Zn₃Rh₂Ti₂ [C2/m] was studied in ML-r2SCAN, where its imaginary part of the dielectric constant due to interband transitions at 5 eV equals 10. MoEuF₆ [R3̄m] was studied in ML-r2SCAN+U, where its degree of spin polarization of the current equals 100 %.